Estimates, from a fitted model

For each compound: ML-estimated bandgap [eV]; ML-estimated energy of formation [eV/atom]; ML-estimated volume modulus [gigapascals]
In2Ga3P0.06N4.94, 2.04 -0.44 161
nitrogen trichloride (NCl3), 3.74 0.09 6.8
BiPbNO2, 1.21 -0.72 83
Ba2Sb2Se3O2, 1.74 -1.65 35.5
InHg4As2.65Br3.35, 1.73 -0.43 25.5
Mg3Sb6S10I, 1.65 -0.68 29.6
BaGdAgSe3, 2.10 -1.74 47.7
Mg3PAs, 1.39 -0.82 56
AlTlHgSe3 (aluminum thallium mercury selenide), 1.80 -0.61 27.4
In2Hg0.94Cd0.06Se4 (indium mercury cadmium selenide), 1.34 -0.55 33.1
Ag2SnTeO6, 2.09 -1.11 114
Dy4Ti(SO)4, 0.96 -3.03 101
Na2NiSnS4 (sodium nickel tin sulfide), 1.41 -0.83 36.1
CrCdS4 (chromium cadmium sulfide), 1.54 -0.59 52
Rb0.95Cs0.05NiCl3 (rubidium cesium nickel chloride), 3.37 -1.57 22.3
Li2ZnSiS4, 3.96 -1.22 51
PrTm3S6 (praseodymium thulium sulfide), 2.30 -2.35 78
Y2ZnPtO6, 2.57 -2.57 186
Zn0.9995Pd0.0005S (zinc palladium sulfide), 3.70 -1.06 77
SrZnGeS4, 3.44 -1.22 41.8
CsNdSiS4, 3.67 -1.70 24.9
LiTa3Bi4S12 (lithium tantalum bismuth sulfide), 1.08 -0.78 45.4
Li0.9Ni0.1ZnPS4, 2.67 -0.81 34.7
Fe1.03Cr0.97O3 (iron chromium oxide), 1.72 -2.04 208
BiBr0.41Cl0.59O, 2.94 -1.31 50.0
Cu0.195Li0.455Al0.615Ge0.375S2, 2.87 -1.05 41.9
Rb6TeBr4, 3.63 -1.76 13.6
Cd12Ge17B7.68Bi0.32O58, 4.30 -1.97 127
Sr9B2C4Cl8, 1.81 -1.63 41.2
Co0.07Mo0.93S2 (cobalt molybdenum sulfide), 1.71 -0.93 56
PPtS (P2_1/c), 1.23 -0.60 126
Cr3SiAgSe7, 1.01 -0.62 60